Estimated by a model fitted to DFT

Compound & Symmetry & System & Theory & Remark & Result \\
\hline
cubic In2O3 & - & nearest-neighbour pair of one Mn atom in an interstitial position and Ge on the In sublattice & estimated HSE06 & shallow levels aren't counted & ε(+3/+2) − E_V 1.62 eV \\
beta-Si3N4 & - & Fe occupying one Si site with substitutional O on the N site as its nearest neighbour & estimated HSE06 & shallow levels aren't counted & thermodynamic -1/-3 level above the valence band 5.22 eV \\
α-Al2O3 & - & Re at a site normally held by Al and the O interstitial side by side & ML-estimated HSE06 & shallow levels aren't counted & transition level above valence band (0/-1) 4.23 eV \\
m-HfO2 & - & In_Hf substitutional defect with K at a site normally held by Hf as its nearest neighbour & estimated HSE06 & shallow levels aren't counted & transition level for 0/-1 relative to the VBM 1.15 eV \\
bulk 2H-MoS2 & - & Al on Mo's site next to Ta on Mo's site & surrogate HSE06 & shallow levels aren't counted & -1/-2 level, VBM-referenced 0.34 eV \\
zinc-blende ZnS & F-43m & Cl substituting for S adjacent to the Mn_i defect & estimated HSE06 & shallow levels aren't counted & ε(+1/0) referenced to the valence band edge 2.67 eV \\
quartz (SiO2) & P3221 & complex of S at a site normally held by O and the F_O substitutional defect at nearest-neighbour separation & ML-HSE06 & shallow levels aren't counted & E(+2/+1) − E_VBM 0.49 eV \\
monoclinic ZrO2 & - & complex of Cd replacing a Zr atom and Mg substituting for Zr & estimated HSE06 & shallow levels aren't counted & +1/0 thermodynamic level (from VBM) 0.56 eV \\
wurtzite GaN & P63mc & F replacing a N atom next to N at a Ga site & estimated HSE06 & shallow levels aren't counted & (0/-1) level measured from the valence band maximum 2.92 eV \\
h-BN & P63/mmc & In substituting for B paired with N replacing a B atom & ML-predicted HSE06 & shallow levels aren't counted & +1/0 charge-state transition energy above the VBM 2.03 eV \\
β-Ga2O3 & - & first-neighbour pair formed by substitutional S on the O site and the Ni_i defect & surrogate HSE06 & shallow levels aren't counted & +1/0 level, VBM-referenced 3.24 eV \\
hexagonal La2O3 & - & interstitial Na beside Hf replacing a La atom & surrogate HSE06 & shallow levels aren't counted & position of the -1/-2 level above the VBM 5.28 eV \\